Output of a DFT surrogate (not simulated directly).

compound; symmetry; system; functional; isotropic surface stress f (tensile positive) [N/m]
Ni-Al compound Ni2Al; I4/mmm; (110) face; ML-r2SCAN; 2.82
Zr3Au5; I4/mmm; (100) surface; ML-r2SCAN; 1.85
calcium cobalt silicide CaCo2Si2; Cm; (100) face; ML-r2SCAN; 0.66
TaSb4; P4/mcc; (100) surface; ML-r2SCAN; 0.51
Rh-Fe-Al compound Rh2FeAl; C2; (010) face; ML-r2SCAN; 2.33
hafnium cadmium antimonide HfCdSb2; P-3m1; (10-16) face; ML-r2SCAN; 0.67
AgCrSbO6; P42nm; (110) face; ML-r2SCAN+U; 0.92
Sr-Pt-Al compound Sr2Pt2Al; C2/c; (110) face; ML-r2SCAN; 1.12
C10H8CdFN3O2; P-1; (110) surface; ML-r2SCAN+rVV10; 0.08
TiGe; Cmcm; (111) surface; ML-r2SCAN; 2.61
palladium sulfide; P42/m; (121) face; ML-r2SCAN; 0.44
Hf-Cu-Pt compound Hf24Cu14Pt11; P-3m1; (10-11) face; ML-r2SCAN; 1.71
ordered Ba0.5Sr0.5TlFeO4; P-62m; (10-10) face; ML-r2SCAN; 0.66
BaLi2GeS4; P3121; (01-12) face; ML-r2SCAN; 0.24
tin sesquiselenide; Pnma; (001) face; ML-r2SCAN+rVV10; 0.23
AuSe2Cl; Cmcm; (010) face; ML-r2SCAN+rVV10; 0.10
Hg-Pd-Pt compound Hg2Pd3Pt3; Cmmm; (221) face; ML-r2SCAN; 2.60
Sn2As3O6Br; P21/m; (001) face; ML-r2SCAN; 0.00
FeZn2Ga; P63/mmc; (0001) surface; ML-r2SCAN; 1.34
GdCu2Ge2; I4/mmm; (110) surface; ML-r2SCAN; 0.92
Hf2AlC; R-3m; (10-14) surface; ML-r2SCAN; 1.68
Ca2SnTeO6; I4/m; (110) surface; ML-r2SCAN+U; 1.38
rhodium tungsten oxide Rh6W2O; P21/c; (010) face; ML-r2SCAN; 2.22
sodium lead gold sulfide NaPbAuS2; P2/c; (010) face; ML-r2SCAN+rVV10; 0.12
cobalt silver boride CoAgB; R-3m; (0001) face; ML-r2SCAN; 1.22
Sr2GeB2O7; P-421m; (201) face; ML-r2SCAN; 0.74
dysprosium molybdenum boride Dy2Mo3B4; P21/c; (001) face; ML-r2SCAN; 1.83
Sc4SbS3; I4/mmm; (110) surface; ML-r2SCAN; 1.59
Sc-Ag-Pt-Rh compound Sc4AgPt2Rh; Pnma; (100) face; ML-r2SCAN; 1.37
Y2NiSi2; C2/m; (010) surface; ML-r2SCAN; 1.33
Ru3O7(PO4); P212121; (011) face; ML-r2SCAN; -0.34
V-Ni compound V3Ni7; C2/m; (112) face; ML-r2SCAN; 2.56